Estimates from a network trained on simulations for possibly hypothetical materials (not simulated directly)

* tetragonal CoMg2O4 [No. 139]: ML-r2SCAN+U saturation magnetization 0.016 T
* orthorhombic In2Mo3Se4 [No. 43]: ML-r2SCAN+rVV10 saturation magnetization 0.012 T